## a-Sr24.1Si13.5Ta3.3O59.2
ML-r²SCAN results
remark: a learned potential made the glass
energy of formation: -3.2 eV atom⁻¹

## amorphous germanium-tellurium-sulfur (12 at.% Ge, 19 at.% Te and 69 at.% S)
ML-r²SCAN+D3 results
remark: a learned potential made the glass
energy of formation: 0.0 eV atom⁻¹